Surrogate-model predictions

Q: What does surrogate HSE06 give for Sc on Hf's site next to interstitial N in monoclinic HfO2 (P21/c)?
A: The binding energy (positive if they attract) (Fermi level at the host's own trapped hole's level) is 0.79 eV.

Task: estimate the surrogate HSE06 result for a Se_C-F_i pair in 4H-silicon carbide (P6_3mc) (remark: shallow levels aren't counted).
Answer: transition level above valence band (0/-1) 2.97 eV

Task: estimate the ML-r²SCAN result for Sr migration by the vacancy mechanism in Al2O3 (C2/m) (θ-phase, on Al's site, paired with a vacancy of Al, charge -4).
Answer: migration barrier 3 eV

Q: What does ML-predicted HSE06 give for a Li_Ga-Cr_i pair in gallium nitride?
A: The binding energy (positive if they attract) (between neutral defects) is 6.13 eV.